Surrogate-model predictions

Calculations on Se_Si with a neighbouring V_Si with charge -2 in silicon with ML-predicted r2SCAN yield a migration barrier of 1.71 eV.

Calculations on C on Se's site next to interstitial Cl in bulk 2H-WSe2 with estimated HSE06 yield an energy lowering upon pairing, C_Se(-1) + Cl_i(0) → C_Se–Cl_i(-1) of 1.84 eV.

Calculations on P on the C sublattice adjacent to a single Bi atom replacing Si in 3C-SiC [F-43m] with estimated HSE06 (remark: shallow levels aren't counted) yield a transition level below conduction band (+1/0) of 0.11 eV.

With ML-predicted HSE06, we obtain for the nearest-neighbour configuration of a single N interstitial and an empty Al lattice site in wurtzite AlN [P63mc] a charge-conserving binding energy for v_Al(-3) + N_i(-1) → v_Al–N_i(-4) of -0.68 eV.

With estimated r2SCAN, we obtain for the Mo_Ge–V_Ge complex carrying total charge +3 in Ge [Fd-3m] (diamond-cubic) a diffusion barrier of 1.6 eV.

With ML-predicted r2SCAN, we obtain for vacancy-assisted Al on C sites (with V_C) in TaC [Fm-3m] (rock-salt) an energy barrier for diffusion (excluding formation) of 4.01 eV.

With ML-r2SCAN, we obtain for the interstitial C atom in charge state +4 in Al2O3 [C2/m] (θ-phase) an activation energy for migration of 1.68 eV.

Calculations on W at a site normally held by Hf immediately neighbouring Na occupying one Hf site in monoclinic HfO2 with ML-predicted HSE06 yield a complex binding energy for total charge -1 of 1.79 eV.

With ML-estimated HSE06, we obtain for Nb on Si's site next to interstitial Cu in alpha-quartz SiO2 [P3221] (remark: shallow levels aren't counted) a transition level below conduction band (+3/+2) of 7 eV.

With ML-HSE06, we obtain for As on N's site next to Li on B's site in bulk hexagonal BN a stabilization energy of the pair in As_N(0) + Li_B(-2) → As_N–Li_B(-2) of 0.61 eV.

Calculations on a nearest-neighbor pair of a Ge_Ti substitution and a carbon atom occupying an oxygen site in rutile TiO2 [P42/mnm] with ML-HSE06 (remark: shallow levels aren't counted) yield a ε(+6/+4) referenced to the valence band edge of 1.99 eV.

Calculations on Ca on Ga's site next to Mg on Ga's site in β-Ga2O3 with ML-estimated HSE06 yield a complex binding energy, Ca_Ga(0) + Mg_Ga(0) → Ca_Ga–Mg_Ga(0) of 0.55 eV.